Rough figures, taken from calculations and perturbed at random

At the approximate HSE level, the complex formed by a hydrogen interstitial defect and a hydrogen interstitial defect in ferroelectric orthorhombic HfO$_{2}$ shows a pair binding energy ((H$_{\mathrm{i}}$–H$_{\mathrm{i}}$)[2+] from H$_{\mathrm{i}}$[1+] + H$_{\mathrm{i}}$[1+], > 0 is attractive) of -0.3 eV.
At the approximate HSE level, P on Si's site next to S on C's site in 4H-SiC in P63mc shows a pair binding energy (neutral pair from neutral constituents, > 0 is attractive) of 1.37 eV.
According to approximate HSE, the complex formed by the oxygen vacancy and aluminum-site gallium in θ-Al$_{2}$O$_{3}$ has a pair binding energy ((Ga$_{\mathrm{Al}}$–V$_{\mathrm{O}}$)[0] from Ga$_{\mathrm{Al}}$[0] + V$_{\mathrm{O}}$[0], > 0 is attractive) of 1.59 eV.
At the approximate HSE level, the complex formed by the nitrogen vacancy and aluminum-site yttrium in AlN shows a pair binding energy (E$_{F}$ = E$_{v}$ + E$_{g}$/2, > 0 is attractive) of 0.81 eV.
At the approximate HSE level, the complex formed by substitutional phosphorus and substitutional phosphorus in Si shows a pair binding energy ((P$_{\mathrm{Si}}$–P$_{\mathrm{Si}}$)[0] from P$_{\mathrm{Si}}$[1+] + P$_{\mathrm{Si}}$[1+] + 2 e⁻, > 0 is attractive) of 0.22 eV.
According to approximate HSE, the complex formed by a lithium interstitial defect and gallium-site indium in GaAs has a pair binding energy (n-type limit, E$_{F}$ = E$_{c}$, > 0 is attractive) of 0.31 eV.
According to approximate HSE, the complex formed by hafnium-site tantalum and oxygen-site nitrogen in monoclinic ordered Hf$_{0.5}$Zr$_{0.5}$O$_{2}$ in Pc (modeled as an ordered alloy) has a pair binding energy ((N$_{\mathrm{O}}$–Ta$_{\mathrm{Hf}}$)[2+] from N$_{\mathrm{O}}$[1+] + Ta$_{\mathrm{Hf}}$[1+], > 0 is attractive) of 0.47 eV.